Estimated by a model fitted to DFT

| crystal | functional | remark | ideal work of separation [J/m2] |
|---|---|---|---|
| R-3m RbTmS2(10-14) on Pnma LaYO3(100) | estimated r2SCAN+rVV10 | - | 1 |
| hexagonal magnesium(0001) deposited on orthorhombic dimolybdenum carbide (010) | estimated r2SCAN+rVV10 | - | 2.9 |
| Ag(111) on B2O3(01−11) (trigonal boria structure) | estimated r2SCAN+rVV10 | this method failed a lab check: a work of adhesion's change between two substrates | 0.3 |
| C2/m Nb2Se(001) on P21/m Zn3Mo2O9(101) | estimated r2SCAN+rVV10 | this method failed a lab check: work of separation | 0.7 |